* Mn4Ta4Ru in Fmmm: ML-DFT-r2SCAN L* (CIELAB colour) 80.6
* CaZn₆Cu₆PbW₃ in Immm, orthorhombic: ML-DFT-r2SCAN L* (CIELAB colour) 81.7